Properties predicted by machine learning for real and hypothetical materials (not first-principles results):

compound  functional  remark  result
Ga–Te–Se glass (39 at.% Ga, 46 at.% Te and 15 at.% Se)  ML-r²SCAN+rVV10  a learned potential made the glass  Young's modulus 30.3 GPa
SnS (100)/YVO₄ (100)  ML-r²SCAN+rVV10 with HSE06 band edges  -  valence band offset (SnS relative to YVO₄) 3.76 eV